Calculated results with some random noise added

Compound & Case & Functional & Result \\
\hline
polar orthorhombic HfO2 & Y_Hf-V_O complex & approximate HSE06 & binding energy (positive if they attract) (Y_Hf(-1) + v_O(+2) → Y_Hf–v_O(+1)) 0.82 eV \\
4H-SiC & complex of Cl at a C site and Ti at a Si site & approximate HSE06 & ε(+3/+2) − E_V 1.93 eV \\
θ-Al2O3 & Ga on the Al sublattice immediately neighbouring the N_O substitutional defect & approximate HSE06 & ε(0/-1) − E_V 2.67 eV \\